# ML estimates for possibly hypothetical materials

Compound & Space group & Case & Theory & Remark & Result \\
\hline
Ba₈RaCa₃W₄O₂₄ & P1̄, no. 2 & - & ML-r2SCAN & - & effective mass of holes 5.7 m0 \\
Cd2PF2 & Pnnm & interstitial H, in the growth that favours it most & ML-r²SCAN+rVV10 with HSE06 band edges & further charges may be stable & defect formation energy with EF halfway between the VBM and CBM 1.20 eV \\
Al₂V₂GaNi₁₀Sn₂ & Cmmm, no. 65 & (010)-oriented surface & ML-r2SCAN & - & surface energy per unit area 1.10 J m⁻² \\
Pnma CaZrO3(010) on F-43m SiC(100) & - & - & ML-r²SCAN+rVV10 & this method failed a lab check & work of interfacial separation 2.93 J m⁻² \\
NbRh₃/Si(001) metal-semiconductor junction & - & - & ML-r²SCAN with HSE06 band edges & this method failed a lab check & n-type SBH 0.60 eV \\
LaGa₁₂Ni₁₂Ge₂ & P3m1, no. 156 & (0001)-oriented surface & ML-r2SCAN & - & surface energy per unit area 0.91 J m⁻² \\
SP₂ & P4₁2₁2, no. 92 & - & ML-r2SCAN & - & ε∞ (r2SCAN) 6.49 \\
Hf₀.₇₂Ta₀.₂₄La₀.₀₄O₂.₁ glass & - & - & ML-r²SCAN+rVV10 & a learned potential made the glass & Young's modulus E 134 GPa \\
R-3m Bi2Te2Se(0001) on R-3c Al2S3(0001) & - & - & ML-r²SCAN+rVV10 with HSE06 band edges & - & valence band lineup (Bi₂Te₂Se measured from Al₂S₃) 1.73 eV \\
ZrO₂(100) (P4₂/nmc) with a TbN(100) (Fm3̄m) overlayer & - & - & ML-r²SCAN+rVV10 & this method failed a lab check & work of interfacial separation 1.70 J m⁻² \\
In24Al7SbP32 & P-43m & (110) surface & ML-r2SCAN & - & surface energy per unit area 0.74 J m⁻² \\
Ba₂MgWO₆ & R3̄m, no. 166 & (112̄0)-oriented surface, from the bulk band edges & ML-r²SCAN+U & - & valence band maximum below the vacuum level 6.22 eV \\
CaGa₃AlThN₆ & P1, no. 1 & - & ML-PBEsol & - & high-frequency dielectric constant 6.41 \\
Ti5Ge3 on AlGaN2(10-10) & - & - & ML-r²SCAN with HSE06 band edges & this method failed a lab check & n-type SBH 1.55 eV \\
Sr₂CuSi₂ & P4/mbm, no. 127 & (201)-oriented surface & ML-r2SCAN & - & surface energy per unit area 0.65 J m⁻² \\
Al₀.₄₄Si₀.₄₃Mg₀.₁₃O₁.₆₅ glass & - & - & ML-r²SCAN with HSE06's shift & a learned potential made the glass; this method failed a lab check & predicted Tauc gap 6.07 eV \\
PrAgAsSi & Pnma, no. 62 & - & ML-r²SCAN+rVV10 & - & K0 86 GPa \\
OsB2 on Si(001), with segregated P & - & - & ML-r²SCAN with HSE06 band edges & this method failed a lab check & n-type SBH 0.38 eV \\
Y₂TlIn₂Pd₉ & Immm, no. 71 & - & ML-r2SCAN & - & plasma frequency ωp 3.76 eV \\
RbGd(SO4)2·H2O & P21/c & - & ML-r2SCAN & - & K0 38.7 GPa \\
Ca₂OGa₂ & C2/m, no. 12 & - & ML-r2SCAN & - & shear elastic modulus 34.5 GPa \\
Cu(BrO3)2 & P21 & - & ML-r²SCAN+U & - & K0 26.6 GPa \\
Zr₃GaBPd₄Pt₆ & Pc, no. 7 & - & ML-r2SCAN & - & formation energy from the elements -0.89 eV/atom \\
YRu₂ & I4/mmm, no. 139 & (001)-oriented surface & ML-r2SCAN & - & surface energy per unit area 1.52 J m⁻² \\